Properties predicted by machine learning (not calculations).

We ran ML-r2SCAN on NaSn4(AsO4)3 (space group R3c) and found that its second-order elastic constant C33 is 33 GPa.

When rhombohedral strontium hafnium phosphide (SrHfP₂) (space group R3̄m, no. 166) is calculated with ML-r2SCAN, the avg. Im ε_inter for λ from 800 to 2500 nm is 6.7.

When a Li atom occupying a Zn lattice site (Li_Zn) in monoclinic ordered Cd₀.₁₂₅Zn₀.₈₇₅O (space group Cm, no. 8) is calculated with ML-HSE06 (remark: further charges may be stable), the (+/0) donor level below the conduction band is 2.11 eV.

We ran ML-HSE06 with spin–orbit coupling on In0.0625Al0.9375Sb/In0.75Al0.25As0.125Sb0.875 on InAs0.9375Sb0.0625(001) and found that its predicted E_g(In₀.₇₅Al₀.₂₅As₀.₁₂₅Sb₀.₈₇₅) is 0.517 eV.

We ran ML-r2SCAN on monoclinic intermetallic LiHf₆Pd₄Au₂ (space group Pm, no. 6) and found that its imaginary part of the dielectric constant due to interband transitions at 1 eV is 39.3.

We ran ML-r2SCAN on CdY6N4 (space group Cmcm) and found that its crystal density is 5.82 g/cm^3.

We ran ML-r²SCAN shifted to the HSE06 gap with spin–orbit coupling on orthorhombic rubidium mercury bromide (RbHgBr₃) (space group Pnma, no. 62) and found that its 589 nm refractive index is 2.05.

When orthorhombic intermetallic CoPt₆Ga₅ (space group Immm, no. 71) is calculated with ML-r2SCAN, the electronic density of states at the Fermi level N(E_F) is 0.227 per eV per atom.

We ran ML-r2SCAN on orthorhombic intermetallic CaPtZrAl₅ (space group Imm2, no. 44) and found that its bulk modulus (K) is 91 GPa.

We ran ML-r2SCAN on tetragonal intermetallic RuAgMg₄ (space group I4/mcm, no. 140) and found that its reflectance at a wavelength of 450 nm is 52.3 %.

We ran ML-r2SCAN on monoclinic Zn₄Ni₁₂Ge₃B₉Rh₄ (space group C2/m, no. 12) and found that its imaginary part of the dielectric constant due to interband transitions at 1 eV is 35.2.

When cubic intermetallic TiNi₃ (space group Pm3̄m, no. 221) is calculated with ML-r2SCAN, the logarithmic derivative of the magnetic moment with respect to volume is 5.00.

We ran ML-r2SCAN on monoclinic copper scandium oxide (CuSc₃O₅) (space group C2/m, no. 12) and found that its heat capacity per unit mass at constant volume and 298 K is 0.629 J/g·K.

We ran ML-r2SCAN on orthorhombic Tl₂HgGeSe₂Te₂ (space group Pmn2₁, no. 31) and found that its max. energy harvesting FoM is 0.75 GPa.

We ran ML-HSE06 on RbNa2LiSc4O8 (space group R3m) and found that its predicted direct gap E_g^dir is 5.61 eV.

When the hexagonal MoTe₂(0001)/trigonal CaMg₂As₂(101̄1) interface, lattice match 2 is calculated with ML-r²SCAN+rVV10 with HSE06 band edges, the conduction band offset of MoTe₂ with respect to CaMg₂As₂ is -1.46 eV.